Approximate values: calculated results with some random noise added.

For a vertical GaSe/MgAl2S4 heterostructure of monolayers, approximate r²SCAN+rVV10 with HSE06 band edges gives the ΔEc (top layer relative to the bottom layer) as -0.48 eV.
Our approximate r²SCAN+rVV10 with HSE06 band edges estimate of the ΔEc (top layer relative to the bottom layer) for a vertical ZrS2/SnSe2 heterostructure of monolayers is -0.03 eV.
The value we adopt for the approximate r²SCAN+rVV10 with HSE06 band edges ΔEc (top layer relative to the bottom layer) of a vertical PbO/PtSeTe heterostructure of monolayers is 1.53 eV.
For a system consisting of Mo0.75W0.25Se2 on PtSeS, the approximate r²SCAN+rVV10 with HSE06 band edges ΔEc (top layer relative to the bottom layer) is 0.75 eV.
Next is ZrSeS on MoSTe (remark: unreliable, as it has next to no gap), where approximate r²SCAN+rVV10 with HSE06 band edges puts the ΔEc (top layer relative to the bottom layer) at -1.09 eV.
Density functional theory with approximate r²SCAN+rVV10 with HSE06 band edges puts the ΔEc (top layer relative to the bottom layer) for a vertical LaOCl/SnSe2 heterostructure of monolayers at about 3.0 eV.
For reference, the approximate r²SCAN+rVV10 with HSE06 band edges ΔEc (top layer relative to the bottom layer) for a vertical MoSeS/MoS2 heterostructure of monolayers is -0.16 eV.
[approximate r²SCAN+rVV10 with HSE06 band edges] The ΔEc (top layer relative to the bottom layer) for a vertical LaOCl/MoSe2 heterostructure of monolayers is about 1.46 eV.
With approximate r²SCAN+rVV10 with HSE06 band edges, the ΔEc (top layer relative to the bottom layer) for a vertical phosphorene/CdPSe3 heterostructure of monolayers is about 0.39 eV.
In the case of PdS2 on HfS2, the ΔEc (top layer relative to the bottom layer) from approximate r²SCAN+rVV10 with HSE06 band edges is about 0.6 eV.
Note that the approximate r²SCAN+rVV10 with HSE06 band edges ΔEc (top layer relative to the bottom layer) for a vertical HfSe2/WTeS heterostructure of monolayers is -0.83 eV.
Result for a vertical PtSTe/HfS2 heterostructure of monolayers (remark: unreliable, as it has next to no gap), approximate r²SCAN+rVV10 with HSE06 band edges level, ΔEc (top layer relative to the bottom layer): about 0.91 eV.
What does approximate r²SCAN+rVV10 with HSE06 band edges give for the ΔEc (top layer relative to the bottom layer) of a vertical BiOCl/SiH heterostructure of monolayers? about -1.40 eV.
The approximate r²SCAN+rVV10 with HSE06 band edges functional places the ΔEc (top layer relative to the bottom layer) for a vertical PtSeTe/MoSe2 heterostructure of monolayers at 0.09 eV.
In the case of a vertical InOCl/BiOCl heterostructure of monolayers, the ΔEc (top layer relative to the bottom layer) from approximate r²SCAN+rVV10 with HSE06 band edges is about -0.02 eV.
The approximate r²SCAN+rVV10 with HSE06 band edges functional places the ΔEc (top layer relative to the bottom layer) for MoSeS on ZrS2 at about 0.8 eV.
